formula & symmetry & functional & wavelength of the reflectance dip [nm] \\
\hline
intermetallic HoK₂ & I4/mmm, no. 139 & ML-r²SCAN & 485 \\